# Machine-learning estimates for real and hypothetical materials (not first-principles results)

| crystal | space group | system | method | remark | result |
|---|---|---|---|---|---|
| La4CSb2 | I4/mmm | (100) surface | ML-vdW-DF3-opt2 | - | surface energy 0.7 J m-2 |
| melt-quenched amorphous Al0.69Ti0.19Si0.12Ox | - | - | ML-r2SCAN meta-GGA | a learned potential made the glass | εs 10 |